| Formula | Space group | System | Functional | Remark | Result |
|---|---|---|---|---|---|
| Fd-3m Si(110) on I4/mmm Sr4As2O(001) | - | - | ML-r2SCAN+rVV10 | this method failed a lab check | W_sep 1.05 J/m^2 |
| a-Ti19Te81 (at.%) | - | - | ML-r²SCAN | a learned potential made the glass | static k value 31.3 |
| Ca2Bi2Se5 | P-3m1 | N_Se, at the allowed chemical potentials that minimize its formation energy | ML-r2SCAN+rVV10 with HSE06 band edges | further charges may be stable | midgap formation energy 2.86 eV |
| Sr2FeRhS6 | R-3 | - | ML-r2SCAN+U | - | predicted band gap 0.00 eV |
| NbC (100) contact to 1L Sb2Te3 | - | - | ML-r2SCAN+rVV10 with HSE06 band edges | this method failed a lab check | Schottky barrier Φn -0.37 eV |
| Bi4Ge5HO14(BO3) | P1 | - | ML-r²SCAN | without LO-TO splitting | maximum zone-center phonon frequency (no LO-TO splitting) 2078 cm-1 |
| GeSiTe3 | C2/m | - | ML-optB86b-vdW | - | formation energy 0.01 eV/atom |
| Ba11Ge2BiP8 | C2/c | - | ML-r2SCAN+rVV10 | - | hole effective mass mh* 2.08 mₑ |